Learned estimates of DFT results for known or invented materials (not calculations):

compound & method & minimum distance across the interface d$_{min}$ [angstrom] \\
\hline
Cmcm FeAl6(001) on I4/mmm Sc2SbO2(103) & ML-r²SCAN+rVV10 & 1.81 \\
orthorhombic strontium zinc oxide (101) on a tetragonal Cu$_2$HgGeS$_4$(110) substrate & ML-r²SCAN+rVV10 & 1.89 \\
monoclinic indium niobate (110) on a trigonal silica(01$\bar{1}$1) substrate & ML-r²SCAN+rVV10 & 1.64 \\
columbite calcium metaniobate (100) on a tetragonal CdZnTe$_2$(100) [zincblende (110)] substrate & ML-r²SCAN+rVV10 & 2.19 \\
hexagonal carbon(0001) on a cubic TmAu(111) substrate & ML-r²SCAN+rVV10 & 2.53 \\
orthorhombic dicobalt silicide (001) on a tetragonal zinc diphosphide (001) substrate & ML-r²SCAN+rVV10 & 2.15 \\
trigonal silicon nitride (10$\bar{1}$0) on a L12 NbIr$_3$(111) substrate & ML-r²SCAN+rVV10 & 1.97 \\
I-4 Ti3Ge(100) on Pbam Ca2SnO4(010) & ML-r²SCAN+rVV10 & 1.87 \\
orthorhombic calcium orthostannate (010) on a cubic aluminum phosphide (111)A substrate, fit 2 & ML-r²SCAN+rVV10 & 1.80 \\
cubic argon(100) on a pyrochlore calcium pyroniobate (110) substrate & ML-r²SCAN+rVV10 & 3.18 \\
fcc copper(111) on an antifluorite lithium oxide (111) substrate & ML-r²SCAN+rVV10 & 2.55 \\
cubic strontium zirconate (100) on a tetragonal molybdenum dioxide (100) substrate & ML-r²SCAN+rVV10 & 1.91 \\